Surrogate-model predictions

Q: What does estimated r2SCAN+rVV10 give for Ta2AlC(0001) (P6_3/mmc) grown on Al(111) (Fm-3m)?
A: The work of separation is 4.05 J/m².

Task: estimate the estimated r2SCAN+rVV10 result for Cc Ga2Se3(010) on R-3m NaInS2(10-14).
Answer: work of separation 0.53 J/m²